Estimated by a model fitted to DFT

wurtzite ZnO (space group P63mc), Cl on O's site next to Sb on Zn's site / ML-predicted HSE06 / Eb (neutral pair from neutral constituents, > 0 is attractive) -0.59 eV
HfSiO₄ (space group I4₁/amd), Mn–Sc complex (Mnᵢ–Sc(Hf)) / surrogate HSE06 (remark: shallow levels aren't counted) / ε(2+/+) − Ev 2.22 eV
ZnSe, Ta–In complex (Ta(Zn)–In(Zn)) / surrogate HSE06 / Eb (Fermi level at the conduction band minimum, > 0 is attractive) 0.45 eV
rutile TiO₂ (space group P4₂/mnm), Y–Al complex (Y(Ti)–Al(Ti)) / ML-predicted HSE06 (remark: shallow levels aren't counted) / ε(0/2-) − Ev 0.69 eV
HfO₂ (space group Pca2₁), Ti–Ag complex (Ti(Hf)–Ag(Hf)) / ML-predicted HSE06 (remark: shallow levels aren't counted) / ε(-/2-) − Ev 1.65 eV
Si, vanadium interstitial defect paired with Te at a substitutional site / ML-HSE06 / Eb (neutral pair from neutral constituents, > 0 is attractive) 0.98 eV
C-type Sc₂O₃, vanadium interstitial defect paired with a Cr interstitial defect / ML-predicted HSE06 / Eb (neutral pair from neutral constituents, > 0 is attractive) 0.97 eV
monoclinic ZrO2 (space group P21/c), C on Zr's site next to interstitial Cr / ML-estimated HSE06 / Eb (Fermi level in the middle of the gap, > 0 is attractive) 1.8 eV
C (space group Fd3̄m), Ni–Se complex (Niᵢ–Se(C)) / ML-HSE06 / Eb (Se(C) (q = 0) + Niᵢ (q = 0) ⇌ (Se(C)–Niᵢ) (q = 0), > 0 is attractive) 1.93 eV
hexagonal La₂O₃, Si–Ga complex (Si(La)–Ga(La)) / ML-HSE06 / Eb (Ga(La) (q = +1) + Si(La) (q = +1) ⇌ (Ga(La)–Si(La)) (q = +2), > 0 is attractive) 0.36 eV
α-CaF₂, Zr–O complex (Zr(Ca)–O(F)) / surrogate HSE06 (remark: shallow levels aren't counted) / ε(+/0) − Ev 7.62 eV
wurtzite AlN (space group P63mc), La on Al's site next to Ti on Al's site / ML-predicted HSE06 (remark: shallow levels aren't counted) / ε(0/-) − Ev 4.87 eV
β-Si₃N₄, Sn–Ca complex (Sn(Si)–Ca(Si)) / ML-estimated HSE06 / Eb (Fermi level in the middle of the gap, > 0 is attractive) -0.06 eV
GaP, Li–I complex (Li(Ga)–I(P)) / ML-predicted HSE06 / Eb (neutral pair from neutral constituents, > 0 is attractive) 5.24 eV
alpha-Al₂O₃ (space group R3̄c), Sr–K complex (Sr(Al)–K(Al)) / estimated HSE06 / Eb (neutral pair from neutral constituents, > 0 is attractive) 1.53 eV
zinc-blende ZnTe, complex formed by Zn-site B and Zn-site Si / surrogate HSE06 / Eb (Fermi level in the middle of the gap, > 0 is attractive) 0.16 eV
low quartz (SiO₂), Li–H complex (Liᵢ–Hᵢ) / surrogate HSE06 (remark: shallow levels aren't counted) / ε(2+/0) − Ev 3.59 eV
InGaZnO4 (space group P2/m), Re on Ga's site next to Zr on In's site, an ordered alloy / ML-predicted HSE06 / Eb (Re(Ga) (q = +3) + Zr(In) (q = +1) ⇌ (Re(Ga)–Zr(In)) (q = +4), > 0 is attractive) -0.7 eV
GaN, Na–C complex (Na(Ga)–C(Ga)) / ML-HSE06 / Eb (Fermi level in the middle of the gap, > 0 is attractive) 1.67 eV
4H-SiC (space group P63mc), La on C's site next to interstitial K / ML-predicted HSE06 (remark: shallow levels aren't counted) / ε(3+/2+) − Ev 0.39 eV
sinoite (Si₂N₂O), Na–Ca complex (Naᵢ–Ca(Si)) / ML-HSE06 (remark: shallow levels aren't counted) / ε(-/3-) − Ev 6.51 eV
bixbyite In₂O₃ (space group Ia3̄), vanadium interstitial defect paired with Mo on the In site / ML-predicted HSE06 (remark: shallow levels aren't counted) / ε(6+/5+) − Ev 0.89 eV
quartz-type GeO₂, I–Ga complex (I(O)–Ga(Ge)) / ML-estimated HSE06 / Eb (Ga(Ge) (q = 0) + I(O) (q = +1) ⇌ (Ga(Ge)–I(O)) (q = +1), > 0 is attractive) 1.96 eV
rhombohedral LaAlO₃ (space group R3̄c), Reᵢ migration, +2 charge state / ML-r2SCAN / migration barrier 2.71 eV